Task: estimate the ML-RPBE result for the (20-1) surface of Ti8PN3 (C2/m).
Answer: nitrogen adsorption energy calculated with the RPBE functional -2.4 eV